ML-HSE06 + spin-orbit coupling predicts that AlP/Al0.875Ga0.125As0.625P0.375 on Ge(110) (remark: this method failed a lab check) has an electron barrier from the first layer into the second of 0.26 eV.
ML-HSE06 + spin-orbit coupling gives In₀.₅₆₂₅Al₀.₂₅Ga₀.₁₈₇₅As/In₀.₁₈₇₅Al₀.₈₁₂₅As₀.₆₂₅Sb₀.₃₇₅, (110) orientation, at the in-plane lattice constant of GaSb (remark: this method failed a lab check) an electron barrier from the first layer into the second of 0.87 eV.